Values estimated by a neural network for known or invented materials

When Ba₃Sc₂Te₅F₂ (I4/mmm) (T = 300 K) is calculated with ML-r2SCAN, the κ_L (isotopically pure) is 2.18 W m⁻¹ K⁻¹.